Surrogate-model predictions

1. Cmcm NiB(110) on Pm-3m CoGa(110): estimated r²SCAN+rVV10 W_sep 3.74 J m-2
2. hexagonal Mg(10-11)/cubic BN(110) stack: estimated r²SCAN+rVV10 (remark: this method failed a lab check: work of separation) W_sep 0.98 J m-2
3. hexagonal Re(0001)/cubic Nb₃Al₂C(100) stack: estimated r²SCAN+rVV10 W_sep 4.63 J m-2
4. Pbca HfO2(001) on I-42d SiO2(001): estimated r²SCAN+rVV10 W_sep 3 J m-2
5. trigonal Ag₂F(10-10)/hexagonal Hf(0001) stack: estimated r²SCAN+rVV10 W_sep 4.29 J m-2
6. monoclinic Nb₂Se(001)/tetragonal Ta₄N₅(001) stack: estimated r²SCAN+rVV10 W_sep 1.46 J m-2
7. Ce(111) on CaF2(111) (fluorite structure): estimated r²SCAN+rVV10 (remark: this method failed a lab check: a work of adhesion's change between two substrates) W_sep 0.66 J m-2
8. hexagonal CoSn(10-10)/orthorhombic Ru₅Si₃(010) stack: estimated r²SCAN+rVV10 W_sep 4.41 J m-2
9. rhombohedral KTbS₂(0001)/rhombohedral MoS₂(0001) stack: estimated r²SCAN+rVV10 W_sep 0.25 J m-2
10. I4/mcm Ni2B(101) on P-3m1 Ta2C(10-10): estimated r²SCAN+rVV10 W_sep 6.07 J m-2
11. cubic RhSi(110)/cubic ThNiSn(110) stack: estimated r²SCAN+rVV10 (remark: this method failed a lab check: work of separation) W_sep 3.08 J m-2
12. Ir(001)/TiO2-terminated SrTiO₃(001) stack: estimated r²SCAN+rVV10 (remark: this method failed a lab check: a work of adhesion's change between two substrates) W_sep 1.92 J m-2